Every entry in this file is a machine-learned estimate of what the listed functional would return, not a calculated or measured result. Some random noise has been added.

Density functional theory with ML-predicted r2SCAN+rVV10 puts the work of separation (relaxed, with the impurity staying on whichever surface gives the lower energy) for Sb(0001) on C54-type TiSi2(111) with O at 1.00 monolayer coverage where the two meet (remark: this method has passed no lab check, and failed one on pairs that react) at 0.6 J/m².
As for an extra Pd atom between lattice sites at the buried interface of Ca5Ge3-covered Si(001) (remark: an idealized interface), the interface segregation energy (lowest-energy interface site minus semiconductor bulk site) with ML-predicted r2SCAN comes out at about -1.33 eV.
The table lists the ML-predicted r2SCAN+rVV10 separation energy per unit area (after relaxation, impurity kept on the side that minimizes the energy) for Cu(111) in contact with RuO2(100) (rutile structure) across an interface containing F at a dose of 9.9e14 cm^-2 (remark: this method has passed no lab check, and failed one on pairs that react) as about 1.2 J/m2.
In this work, the interfacial work of separation for an interface holding Zr at an areal density of 13.3 nm^-2 between Nb(110) and β-YF3-type YF3(010) (remark: this method failed a lab check: a work of adhesion's change between two substrates) at the ML-predicted r2SCAN+rVV10 level is about 0.7 J/m2.
Going by ML-predicted r2SCAN, the segregation energy for interstitial Cl at the interface that Si(001) forms with Ti2Pd3 (relaxed from COD 1522188) (remark: an idealized interface) should be -1.92 eV.
Modelling an interstitial Mo atom with an extra Cl atom between lattice sites as its nearest neighbour in bixbyite Y2O3 with ML-predicted HSE06, one finds that the binding energy (drop in energy from two distant neutral defects to one neutral pair) is 4.50 eV.
Method: ML-predicted r2SCAN; property: segregation energy (final minus initial energy as the dopant leaves the semiconductor interior for the best interface site); structure: Zn substituting for Si at the buried interface of Pd-covered Si(110) (remark: an idealized interface); value: about -2.1 eV.
We report the ML-predicted r2SCAN interface segregation energy (lowest-energy interface site minus semiconductor bulk site) for the P_Si substitutional defect at the interface that Si(110) forms with TiIr (remark: an idealized interface) as about -0.9 eV.
Result for the interface between Al(001) and Ga2O3(010) (β-gallia structure) containing 8.0 atoms of Cl per square nanometre (remark: not checked against measurements), ML-predicted r2SCAN level, relaxed separation work: 1.0 J/m2.
Based on ML-predicted r2SCAN, the bulk-to-interface transfer energy (dopant energy at the best interface site minus that in the semiconductor) for the In-on-Si substitution at the FeB4/Si(110) interface (remark: an idealized interface) is estimated at about -1.4 eV.
For a system consisting of the Sc_Ge substitutional defect and F substituting for Ge side by side in SiGe (F-43m), the ML-predicted HSE06 complex binding energy (sum of the two neutral formation energies minus that of the neutral pair) is about 2.7 eV.
Using ML-predicted r2SCAN, we find that the work of separation for the Cd(0001)/CoSi(110) (FeSi structure) interface after the addition of S at 1/4 monolayer coverage (remark: not checked against measurements) is 0.5 J/m2.
The solute segregation energy (energy with the dopant at its preferred interface site less that with it in the semiconductor) for the Zn-on-Si substitution sitting between the NbC film and the Si(001) surface (remark: an idealized interface), according to ML-predicted r2SCAN, is -1.6 eV.
The predicted work of separation (relaxed separated slabs minus the joined interface, per unit area, with the impurity on its preferred side) for the Rh(111)/olivine-type BeAl2O4(100) boundary decorated with B at a dose of 7.3e14 cm^-2 (remark: not checked against measurements), using ML-predicted r2SCAN, is 2.3 J/m2.
The table lists the ML-predicted HSE06 cumulative binding energy for a vacant site bordered by one B and two Ga in substitutional positions in Ge (Fd-3m) (remark: all defects neutral) as 1.4 eV.
At the ML-predicted HSE06 level, the interstitial trapping energy (energy before capture minus energy after, neutral charge states throughout) for an interstitial Pt atom attached to a vacancy decorated with two Be on adjacent substitutional sites in germanium is 4.05 eV.
